Output of a DFT surrogate for possibly hypothetical materials (not first-principles results).

When P-3m1 ZrS2(0001) on I4/mmm Na2HgO2(001) is calculated with ML-r²SCAN+rVV10 with HSE06 band edges, the valence-band edge of ZrS2 above that of Na2HgO2 is -0.71 eV.